{"compound": "amorphous S76Sr24 oxynitride with 16% N", "method": "an ML model of a learned potential", "density [g/cm³]": 3.4}
{"compound": "CaScGaO4", "space_group": "Pnma", "method": "ML-DFT (r2SCAN)", "hole mass [m_e]": 2.8}
{"compound": "PrBi₂O₄Br", "space_group": "P4/mmm", "system": "absolute temperature 300 K", "method": "ML-DFT (r2SCAN)", "isotopically pure lattice thermal conductivity [W/(m K)]": 6}
{"compound": "La₃Y₃In₂Te₁₂", "space_group": "Imm2", "system": "absolute temperature 300 K", "method": "ML-DFT (r2SCAN)", "isotopically pure lattice thermal conductivity [W/(m K)]": 1.0}
{"compound": "Cr₃SeBr₇", "space_group": "P3m1", "method": "ML-r2SCAN+rVV10", "electron effective mass [electron masses]": 1.7}
{"compound": "TlRu₂O₆", "space_group": "Fd-3m", "system": "oxygen diffusion via vacancies, path: the easiest", "method": "ML-r2SCAN on a learned potential's paths", "migration barrier [eV]": 0.9}
{"compound": "largely disordered Zr3Tc on amorphous ZrO2", "method": "ML-DFT (r2SCAN)", "remark": "a learned potential made the glass", "unrelaxed work of separation [J/m²]": 4.3}
{"compound": "C2/c Ba₂ZnO₃(001) with an I4/mmm KrF₂(112) overlayer", "method": "ML-r2SCAN+rVV10", "remark": "this method failed a lab check", "work of separation [J/m²]": 1.6}
{"compound": "AgAlTe₂", "space_group": "I-42d", "system": "N_Te, at the chemical potential limit most favorable to the defect", "method": "ML-r2SCAN+rVV10 with HSE06 band edges", "remark": "further charges may be stable", "formation energy with Fermi level in mid gap [eV]": 2.5}
{"compound": "PbHfO₃/LaIn₀.₅Ga₀.₅O₃ on Ba₀.₅Sr₀.₅TiO₃(001)", "method": "an ML model of a dielectric-dependent hybrid with spin–orbit coupling", "remark": "this method failed a lab check", "electron barrier from the first layer into the second [eV]": 1.5}
{"compound": "Pd5CuGa6", "space_group": "Cmmm", "system": "(201) surface", "method": "ML-DFT (r2SCAN)", "surface energy [J/m²]": 0.9}
{"compound": "NaLuTe₂", "space_group": "R-3m", "system": "Naᵢ, at the chemical potential limit most favorable to the defect", "method": "ML-r2SCAN+rVV10 with HSE06 band edges", "remark": "further charges may be stable", "formation energy with Fermi level in mid gap [eV]": 0.3}